Estimates, from a fitted model

For each compound: ML-estimated compression modulus [GPa]; ML-estimated room-temperature thermal conductivity [W/(m K)]; ML-estimated thermal expansion coefficient [10⁻⁶/K]
Ni₄Sb₉.₈₄Sn₂.₁₆ 80 17.7 12.8
ZrMn₂O₆ 200 6.7 5.9
Sb₂Ge₃ 49 11.5 13.7
LaTaSn3P2O12 52 1.61 9.4
K2Ce(NbO4)2 79 1.83 10.6
Cu0.82Co0.18MnSb (space group F-43m) 71 11.6 13.6
MnAl₁.₉₇Cr₀.₀₃O₄ 200 8.3 6.2
CaCo1.814Ni0.056As1.95P0.05 69 14.2 15.7